Machine-learning estimates for real and hypothetical materials (not first-principles results).

Crystal, Symmetry, Theory, Result
Fe4N(100)/TiC(100), -, ML-r2SCAN+rVV10, shortest distance across 2.0 Å
InPtTi, P63mc, ML-r²SCAN, absorption of a small sphere in water (400 to 700 nm) 13 μm²/μm³
Sr5(AsO4)3Cl, P63/m, ML-r2SCAN shifted to the HSE06 gap, refractive index at 589 nm 1.7
RhMoNbRu, P4mm, ML-r²SCAN, reflectance (dip in reflectance) 60 %